Estimates, from a fitted model

For each compound: ML-estimated index of refraction; ML-estimated isotropic shear modulus [GPa]; ML-estimated Debye characteristic temperature [K]; ML-estimated highest Γ-point phonon frequency [cm^-1]; ML-estimated high-frequency dielectric constant
LaMn0.5V0.5TeO6 = 2.03 48.7 381 838 4.22
Zn2HfH2O5 = 1.81 36.4 365 2115 3.20
I-42d Al0.9In0.1CuS2 = 2.45 34.1 366 455 5.5
H8PdCl6O2 = 1.69 6.5 217 2578 2.85
Ce3Ti5Al15O37 = 2.00 95 712 886 3.91
TlBO3 = 2.08 45.6 350 1261 4.11
BaFe4O5 = 2.28 44.4 380 602 5.3
Nd2CF2 = 2.95 45.5 342 489 6.6
BaCr2MgO8Se = 1.87 43.9 417 904 3.51
ScAgS2 = 2.84 26.6 264 342 7.5
KTiGaO4 = 1.73 25.3 364 890 2.96
Rb2TeBr4.09Cl1.91 = 2.09 7.3 137 248 4.12
Rb3Ge2Br11 = 1.88 6.4 132 248 3.49
Ni2CBr2O3 = 1.92 20.8 265 1486 3.64
Tl3AsH6S6 = 2.29 6.3 150 1949 5.00
sodium tetrafluorobromate(III) = 1.46 9.7 220 559 2.22